* SnAgAs (F$\bar{4}$3m): ML-DFT-r2SCAN resistivity at 300 K 53 μΩ cm
* ZnF$_2$ (zinc fluoride) (P4$_2$/mnm), substitutional Al impurity at the Zn site (AlZn): ML-r²SCAN with HSE06 band edges (remark: further charges may be stable) transition level above valence band (+1/0) 5.94 eV
* KNbO$_3$–LaLu$_{0.25}$Al$_{0.75}$O$_3$ heterointerface on a (001) K$_{0.5}$Ag$_{0.5}$TaO$_3$ substrate: an ML model of a dielectric-dependent hybrid with spin–orbit coupling (remark: this method failed a lab check) hole barrier from the first layer into the second -0.19 eV
* Bi2Al4O9 (Pbam), Ti on Al's site: ML-r²SCAN with HSE06 band edges (remark: further charges may be stable) transition level above valence band (0/-1) 4.03 eV
* Cu (copper), dilute Ru dopant: ML-DFT-r2SCAN heat of solution from its element 1.06 eV
* Ge$_{0.8125}$Si$_{0.1875}$–Ge$_{0.625}$Si$_{0.375}$ heterointerface on a (001) Si$_{0.5}$Ge$_{0.5}$ substrate: ML-HSE06 with spin–orbit coupling (remark: this method failed a lab check) hole barrier from the first layer into the second 0.20 eV
* amorphous Si63Mg30Ti7 oxide: an ML model of a learned potential density 2.47 g/cm³
* HfTaMnFe (P6mm): ML-r²SCAN, quasi-harmonic to first order mean linear thermal expansion at 300 K by r2SCAN 6.5 10⁻⁶/K
* Sn$_2$SeS (C2/c), S_Se–Se_S double antisite, charge: 0: ML-r²SCAN+rVV10 energy to exchange two nearby atoms -0.01 eV
* Ac2YInO6 (P21/c), at 300 K: ML-DFT-r2SCAN isotopically pure lattice thermal conductivity 2.95 W/(m K)
* amorphous Co$_{78}$Sc$_4$Si$_{18}$: ML-DFT-r2SCAN (remark: a learned potential made the glass) formation energy -0.09 eV/atom
* Na2CeAg2S4 (C2/m): ML-DFT-r2SCAN mean lattice thermal conductivity with one isotope of each element at 300 K by the Boltzmann equation in r2SCAN 1.02 W/(m K)
* Hf2SnO5 (Pca21), at 300 K: ML-DFT-r2SCAN isotopically pure lattice thermal conductivity 4.1 W/(m K)
* bilayer SrBr$_2$O$_4$: ML-r²SCAN+rVV10 (remark: this method failed a lab check) work of separation 0.370 J/m²
* Ca$_4$BiPO (I4mm), at 300 K: ML-DFT-r2SCAN isotopically pure lattice thermal conductivity 2.59 W/(m K)
* CdZn$_3$Se$_4$ (P$\bar{4}$3m), Zn on the Cd site (ZnCd), in the growth that favours it most: ML-r²SCAN with HSE06 band edges (remark: further charges may be stable) formation energy with Fermi level in mid gap -0.08 eV